Calculated results with some random noise added

AlAs (aluminum arsenide), diffusion of the Ti_Al-V_Al complex, 2- charge state | approximate r2SCAN | E_mig for 3D diffusion 1.78 eV
wurtzite BeO, Ru_i diffusion, 2+ charge state | approximate r2SCAN | E_mig for 3D diffusion 3.52 eV
bixbyite Y2O3, diffusion of the Sc_Y-V_Y complex, 3- charge state | approximate HSE06 | E_mig for 3D diffusion 3.03 eV
Ni, B_i diffusion | approximate r2SCAN | E_mig for 3D diffusion 1.43 eV